Estimated by a model fitted to DFT

With ML-estimated r2SCAN+rVV10, we obtain for TiAl(101) on Si-ended Mo3Si(110) (A15 structure) (remark: this method has passed no lab check, and failed one on pairs that react) a work of separation of 3.6 J/m².